Surrogate-model predictions for possibly hypothetical materials (not simulated directly).

## Cu<sub>2</sub>MnGeTeSe<sub>3</sub> (P2<sub>1</sub>2<sub>1</sub>2<sub>1</sub>, no. 19)
ML-HSE06 results
electronic part of the polarisability (α<sub>el</sub>): 31.2 Å³ per formula unit

## BaScSe<sub>2</sub>F (P4/mmm, no. 123)
ML-r2SCAN results
κ<sub>ph</sub>,min: 0.731 W/(m·K)